Tl₂Sr₃Na₁₆Cl₂₈ in Cmc2₁, orthorhombic
functional: ML-r²SCAN+rVV10
remark: without LO-TO splitting
maximum zone-center phonon frequency (no LO-TO splitting): 285 cm⁻¹

IrGa contact to β-Ga₂O₃(100)
functional: ML-r²SCAN
interfacial energy γ: 1.04 J/m²

OsZr2Sb in I-4, (120) surface
functional: ML-r²SCAN
E_vac − EF: 3.69 eV

ScInNi₂O₄ in P3̄m1, trigonal
functional: ML-r²SCAN+U
shear modulus of elasticity: 49 GPa

Mg-Hf-Nb-O glass (cation ratio Mg:Hf:Nb = 58:41:1)
functional: ML-r²SCAN+rVV10
remark: a learned potential made the glass
E_form: -3.32 eV/atom

Eu contact to Ge(110)
functional: ML-r²SCAN with HSE06 band edges
remark: this method failed a lab check
Schottky barrier Φn: 0.66 eV

BiGaO₃(100)/PbTe(111) heterostructure
functional: ML-r²SCAN+rVV10 with HSE06 band edges
valence band discontinuity ΔEv (positive if higher in the film): -2.31 eV

AgAsS₂O₈ in R3̄, rhombohedral, (31̄2̄1) slab
functional: ML-r²SCAN
surface energy σ: 0.20 J/m²

InGaP (31.25% In)/Zn₀.₀₆₂₅Mg₀.₉₃₇₅S₀.₅Se₀.₅ heterostructure, pseudomorphic on GaAs(001)
functional: ML-HSE06 + SOC
remark: this method failed a lab check
conduction band discontinuity ΔEc (positive if higher in the second layer): 0.20 eV

Rh₆MnCr in P4/mmm, tetragonal
functional: ML-r²SCAN
compression modulus: 229 GPa

Ba₃Na₂ in R3̄m, rhombohedral, (0001) slab
functional: ML-r²SCAN
E_vac − EF: 2.43 eV

RaMoF6 in P-1
functional: ML-r²SCAN+U and HSE06
ε(0): 8.4

Cu(001)/Li₂O(111) interface
functional: ML-r²SCAN+rVV10 with HSE06 band edges
Schottky barrier Φn: 4.61 eV

amorphous Se52Ta40Y8 oxynitride with 8% N
functional: ML-HSE06
remark: a learned potential made the glass
predicted electronic band gap taking tail states into account: 3.88 eV

body-centered cubic W(110)/As₂Te₃(201) contact
functional: ML-r²SCAN+rVV10 with HSE06 band edges
remark: this method failed a lab check
Schottky barrier Φn: 0.27 eV

Rh₂SrSb₂ in I4/mmm, tetragonal, (001) slab
functional: an ML model of the study of adsorption in HSE06 (starting from r²SCAN+rVV10's structures)
adsorption energy E_ads of CO calculated with the HSE06 hybrid functional: -0.65 eV

Zn₇MgSr₄N₈ in C2/c, monoclinic, at 300 K
functional: ML-r²SCAN
lattice thermal conductivity κ_pure of isotopically pure material: 3.00 W/m·K

1L-WSe₂–amorphous B₂O₃ interface
functional: ML-r²SCAN with hybrid band edges
remark: a learned potential made the glass; this method failed a lab check
conduction band discontinuity ΔEc (positive if higher in the insulator): 2.89 eV

ordered AlSb₀.₅As₀.₅ in I4̄2d, tetragonal
functional: ML-r²SCAN and r²SCAN+rVV10
ε(0): 11.2

LaMnF6 in P42/m, F migration by the vacancy mechanism, charge: -1, path: the easiest
functional: ML-r²SCAN on a learned potential's paths
migration barrier Em: 0.20 eV

EuCe₂NaCO₃ in R3̄m, rhombohedral, (011̄2) slab
functional: ML-r²SCAN
surface energy σ: 0.78 J/m²

ZrBeAg₂Te₂S₂ in C2, monoclinic
functional: ML-HSE06 with spin-orbit coupling where it matters, averaged at 300 K, over all directions
average effective mass of holes with the HSE06 hybrid functional: 0.60 m_e

La₃LuO₆ in C2, monoclinic
functional: ML-HSE06
ε∞: 3.75

Co(0001) on NbB(010) (CrB structure)
functional: ML-r²SCAN+rVV10
remark: this method failed a lab check
ideal work of separation: 4.45 J/m²